Estimates, from a fitted model

# ML-estimated formation enthalpy [eV/atom]; ML-estimated Debye temperature Θ_D [kelvins]
K2BeI4 (R-3, rhombohedral), -1.30, 117
PCl5, -0.75, 160
K3AgTe2 (P21/c, monoclinic), -0.97, 144
NaDyBi2, -0.72, 156
ReBr3, -0.52, 116
Y11Pd4Sn9, -0.95, 273
Gd2MoO9SrTi, -3.20, 417
Co65Fe23Al12, -0.20, 459
CuH6SeO7 (Cc, monoclinic), -0.95, 356
CoPd2, -0.04, 333
NdZn13, -0.21, 359
Sr3Zr2O7 (Fmm2), -3.57, 516
Cl12Cs3DyHg3, -1.66, 125
LaZn3, -0.36, 269
KTiO2 (R-3m, rhombohedral), -2.73, 519
Sn2HCl5, -0.98, 157